Compound	Symmetry	Theory	Remark	Result
Rb3Sc2CrS6	C2/m	ML-r²SCAN and r²SCAN+rVV10	-	static k value 12.0
KBe16Sb5O28	Cmm2	ML-DFT-HSE06	-	predicted band-gap energy 4.44 eV
MgGe2Se5(010)	Pnma	ML-DFT-r2SCAN	-	surface formation energy 0.17 J/m²
MnRh6Mg	P4/mmm	ML-DFT-r2SCAN	-	G-modulus 97 GPa
Mg12Sc7Be4C15	P21/m	ML-DFT-r2SCAN	-	predicted band-gap energy 0.00 eV
Sb-S-Ge-Se glass (35 at.% S, 20 at.% Ge and 7 at.% Se, balance Sb)	-	ML-r²SCAN+D3	a learned potential made the glass	E_form -0.10 eV atom⁻¹
MgMo2O4	Cm	ML-DFT-HSE06	-	clamped-ion dielectric permittivity ε(∞) 5.08
TaNi2Ga/ZnO(000-1) Schottky junction	-	ML-r²SCAN with HSE06 band edges	this method failed a lab check	barrier height ΦBn 0.10 eV